Values estimated by a neural network for possibly hypothetical materials (not simulated directly)

When GaO9Sb3 (P2_1/c) is calculated with ML-r2SCAN, the vibrational free energy (1000 K) is -175 meV/atom.
We ran ML-r2SCAN+U on AlCrF6 (R-3m) and found that its net moment is 0.280 μB/atom.
We ran ML-r2SCAN on AlNbO4 (P222_1) and found that its predicted gap slope with log volume is -2.30 eV.
When Y2MgCoC (P4/mmm) is calculated with ML-r2SCAN, the resistivity times mean free path along worst axis is 29.2 ×10⁻¹⁶ Ω m².
We ran ML-r2SCAN+rVV10 on Ce2Cs3SnTe10Th (P1) and found that its net moment is 0.000 μB/atom.
We ran ML-r2SCAN+rVV10 and r2SCAN on Ba2O10Rh4Se (C2/m) and found that its electron polaron mass is 4.6 m_e.
We ran ML-HSE06 on B4Mg9O26TeW3 (F222) and found that its refractive index is 1.87.
When ordered Fe2NiSn0.5Si0.5 (P-4m2) is calculated with ML-r2SCAN, the spin polarisation of current is 79 %.
We ran ML-r2SCAN on Be3Al2C3 (R3m) and found that its isochoric specific heat at 298 K is 0.98 J/(g K).
When F12Ni4Rb3 (Im-3m) is calculated with ML-r2SCAN+U, the reflectance (450 nm) is 5.0 %.
When ordered SrGaNiAs1.5P0.5 (I4mm) is calculated with ML-r2SCAN, the resistivity times mean free path along best axis is 15.1 ×10⁻¹⁶ Ω m².
We ran ML-r2SCAN on ordered In0.5Al0.5Pt3 (P4/mmm) and found that its states at Fermi level with spin-orbit coupling is 0.71 per eV per atom.